Calculated results with some random noise added

Compound & Space group & Case & Theory & Remark & Result \\
\hline
alpha-quartz silicon(IV) oxide & - & substitutional arsenic on the silicon site complexed with substitutional hafnium on the silicon site (AsSi–HfSi) & approximate HSE06 & As_Si–Hf_Si(-1) has rearranged away from the named sites; the host may rearrange around As_Si–Hf_Si(-1) & binding energy (positive if they attract) (As_Si(-1) + Hf_Si(0) → As_Si–Hf_Si(-1)) 1.21 eV \\
monoclinic zirconium(IV) oxide & - & tungsten interstitial migration, net charge +6 & approximate r2SCAN & r2SCAN's barrier changed by -0.81 eV from the smaller supercell to the larger, so it may not be converged in the cell's size; The r2SCAN search in 96 sites also met a path whose top is at only about 2.0 eV & migration barrier (along [1 0 1]) 1.73 eV \\
bulk 2H-tungsten(IV) selenide & - & zinc interstitial migration, net charge 0 & approximate r2SCAN & - & migration barrier (within the (0 0 1) plane) 0.65 eV \\
tetragonal strontium titanium trioxide & No. 140 & substitutional magnesium on the titanium site complexed with substitutional sodium on the strontium site (MgTi–NaSr) & approximate HSE06 & sensitive to the host's soft mode; the perfect host can distort, which the reference lacks; the host may rearrange around Mg_Ti–Na_Sr(0); the host may rearrange around Mg_Ti–Na_Sr(-1) & transition level above valence band (0/-1) 0.99 eV \\
ordered Hf$_{0.5}$Zr$_{0.5}$O$_{2}$ & No. 7 & substitutional nitrogen on the oxygen site complexed with substitutional tungsten on the hafnium site (NO–WHf), an ordered alloy & approximate HSE06 & some electrons of N_O–W_Hf(-5) may be the host's own; N_O–W_Hf(-5) may not be converged; some electrons of W_Hf(-4) may be the host's own; a level of N_O–W_Hf may be missing & binding energy (positive if they attract) (N_O(-1) + W_Hf(-4) → N_O–W_Hf(-5)) -0.27 eV \\
bcc elemental tantalum & - & oxygen interstitial migration & approximate r2SCAN & - & migration barrier (in all three dimensions) 1.07 eV \\
carbon (C) & No. 227 & substitutional phosphorus impurity complexed with a substitutional silicon impurity (PC–SiC) & approximate HSE06 & - & binding energy (positive if they attract) (between neutral defects) -1.38 eV \\
cubic BAs & F-43m & vacancy of As next to a vacancy of B & approximate HSE06 & v_As–v_B(-2) can rearrange into a lower defect; v_As–v_B can rearrange into a lower defect & transition level above valence band (-2/-3) 2 eV \\